Estimated by a model fitted to DFT

According to surrogate HSE06, a complex of a Re_Si substitution and Zn in place of one Si atom in α-quartz SiO2 (P3221) (remark: shallow levels aren't counted) has a (+1/0) level measured from the valence band maximum of 1.84 eV. According to ML-estimated HSE06, a single Si interstitial and a single Li interstitial on neighbouring sites in silicon (remark: shallow levels aren't counted) has a +3/+1 level, VBM-referenced of 0.13 eV. At the surrogate HSE06 level, the Fe_Al-Cu_i complex in α-Al2O3 (remark: shallow levels aren't counted) shows a (-2/-3) level measured from the valence band maximum of 8.08 eV. At the ML-estimated HSE06 level, a complex of Lu replacing a Hf atom and Sr substituting for Hf in HfO2 (Pca21) (remark: shallow levels aren't counted) shows a transition level above valence band (+1/0) of 0.58 eV.